Estimates, from a fitted model

Assume the ML-estimated hardness of PtOYb is 3.59 gigapascals.